# Machine-learning estimates for known or invented materials

Li2O2 (space group P4_2/mnm, No. 136), V_O by ML-r2SCAN with HSE06 band edges (remark: further charges may be stable) => (+1/0) charge transition level above the VBM 0.8 eV
MgTa2S4 (space group Imm2, No. 44), Ta_S by ML-hybrid DFT (HSE06) (remark: further charges may be stable) => (+1/0) charge transition level above the VBM 0.4 eV
InGaAs2 (space group I-42d), Sn on Ga's site by ML-DD-RSH-CAM (remark: further charges may be stable) => (+1/0) charge transition level above the VBM 0.9 eV
CuAlO2 (space group R-3m, No. 166), H_i by ML-DD-RSH-CAM (remark: further charges may be stable) => (+1/0) charge transition level above the VBM 1.1 eV
SmZnNO (space group P4/nmm, No. 129), Sm_Zn by ML-r2SCAN with HSE06 band edges (remark: further charges may be stable; 4f levels left out) => (+1/0) charge transition level above the VBM 2.0 eV
Cs3KCa2H8 (space group I4/mmm, No. 139), Cs_i by ML-r2SCAN with HSE06 band edges (remark: further charges may be stable) => (+1/0) charge transition level above the VBM 3.9 eV
SrS3 (space group P-421m), Pd on S's site by ML-DD-RSH-CAM (remark: further charges may be stable) => (+1/0) charge transition level above the VBM 0.8 eV
Al4Zr3O12 (space group P1, No. 1), V_Al by ML-r2SCAN with HSE06 band edges (remark: further charges may be stable) => (+1/0) charge transition level above the VBM 1.3 eV
LaPO4 (space group Cmcm, No. 63), H_i by ML-r2SCAN with HSE06 band edges (remark: further charges may be stable) => (+1/0) charge transition level above the VBM 4.4 eV
BaCrO4 (space group I41/a), Cr vacancy by ML-hybrid DFT (HSE06) (remark: further charges may be stable) => (+1/0) charge transition level above the VBM 2.8 eV
Mg2BiB3SO9 (space group Pc, No. 7), Si_B by ML-hybrid DFT (HSE06) (remark: further charges may be stable) => (+1/0) charge transition level above the VBM 2.2 eV
HgCa3Te4 (space group P-43m, No. 215), Ca_i by ML-hybrid DFT (HSE06) (remark: further charges may be stable) => (+1/0) charge transition level above the VBM 1.9 eV
ZnSiAs2 (space group I-42d, No. 122), As_Si by ML-hybrid DFT (HSE06) (remark: further charges may be stable) => (+1/0) charge transition level above the VBM 1.1 eV
Lu5GaSe9 (space group P-1, No. 2), Se_Ga by ML-hybrid DFT (HSE06) (remark: further charges may be stable) => (+1/0) charge transition level above the VBM 0.8 eV
Ca2VN3 (space group Cmce), N on V's site by ML-DD-RSH-CAM (remark: further charges may be stable) => (+1/0) charge transition level above the VBM 1.7 eV
Na2ZrSe3 (space group P2_1/m, No. 11), Hf_Zr by ML-DD-RSH-CAM (remark: further charges may be stable) => (+1/0) charge transition level above the VBM 0.1 eV
orthorhombic perovskite PrInO3, Zr_Pr by ML-r2SCAN with HSE06 band edges (remark: further charges may be stable; 4f levels left out) => (+1/0) charge transition level above the VBM 4.1 eV
Ba2Ga(OH)7 (space group C2/c, No. 15), O_i by ML-r2SCAN with HSE06 band edges (remark: further charges may be stable) => (+1/0) charge transition level above the VBM 1.2 eV
Ta6AlInN12 (space group P-1), N vacancy by ML-DD-RSH-CAM (remark: further charges may be stable) => (+1/0) charge transition level above the VBM 2.3 eV
Si5O(PO4)6 (space group R-3, No. 148), Se_Si by ML-r2SCAN with HSE06 band edges (remark: further charges may be stable) => (+1/0) charge transition level above the VBM 2.0 eV
MgSn2O5 (space group Cmcm, No. 63), N_O by ML-r2SCAN with HSE06 band edges (remark: further charges may be stable) => (+1/0) charge transition level above the VBM 0.7 eV
MgZn7O8 (space group P3m1, No. 156), N_O by ML-hybrid DFT (HSE06) (remark: further charges may be stable) => (+1/0) charge transition level above the VBM 0.4 eV
Mg2P2Se6 (space group R-3), F on Se's site by ML-r2SCAN+rVV10 with HSE06 band edges (remark: further charges may be stable) => (+1/0) charge transition level above the VBM 0.6 eV
ZrSnSeS3 (space group Pmn2_1, No. 31), Nb_Zr by ML-r2SCAN+rVV10 with HSE06 band edges (remark: further charges may be stable) => (+1/0) charge transition level above the VBM 0.7 eV
Bi3ScS6 (space group P2_1/c, No. 14), O_Bi by ML-r2SCAN with HSE06 band edges (remark: further charges may be stable) => (+1/0) charge transition level above the VBM 0.6 eV
Cu2HgSnSe4 (space group I-42m, No. 121), H_i by ML-hybrid DFT (HSE06) (remark: further charges may be stable) => (+1/0) charge transition level above the VBM 0.3 eV
Mg2OS (space group P3m1, No. 156), V_O by ML-r2SCAN with HSE06 band edges (remark: further charges may be stable) => (+1/0) charge transition level above the VBM 2.3 eV
Be3ZnO4 (space group Pmn21), interstitial H by ML-r2SCAN with HSE06 band edges (remark: further charges may be stable) => (+1/0) charge transition level above the VBM 4.5 eV
SiAl4Se8 (space group F-43m, No. 216), Se_Al by ML-r2SCAN+rVV10 with HSE06 band edges (remark: further charges may be stable) => (+1/0) charge transition level above the VBM 0.7 eV
Zn3InGaO6 (space group R3m), Mg on In's site by ML-hybrid DFT (HSE06) (remark: further charges may be stable) => (+1/0) charge transition level above the VBM 0.1 eV
SO2 (space group R-3m), interstitial S by ML-DD-RSH-CAM (remark: further charges may be stable) => (+1/0) charge transition level above the VBM 3.7 eV
Bi2CdO4 (space group I4_1/amd, No. 141), Bi_i by ML-DD-RSH-CAM (remark: further charges may be stable) => (+1/0) charge transition level above the VBM 3.3 eV